Estimated by a model fitted to DFT

crystal, method, remark, ideal work of separation (W_sep) [J/m2]
Sc3InN(100)/Mo3Ga(100), surrogate r2SCAN+rVV10, -, 3.07
ZrRh3(100)/MgAs4(100), surrogate r2SCAN+rVV10, this method failed a lab check: work of separation, 3.2
Pm-3m TmMg(100) on Im-3m Li(110), surrogate r2SCAN+rVV10, -, 1.47
ZrN(100)/Ta3AlC2(0001), surrogate r2SCAN+rVV10, -, 2.76
SiTe2(0001)/Y2Si2O7(110), surrogate r2SCAN+rVV10, this method failed a lab check: work of separation, 0.41
NbIr(100)/LaCuO3(10-14), surrogate r2SCAN+rVV10, -, 5.58
AuZn(100)/Mo2N(001), surrogate r2SCAN+rVV10, -, 3.4
AgBr(111)/PrOI(001), surrogate r2SCAN+rVV10, -, 0.27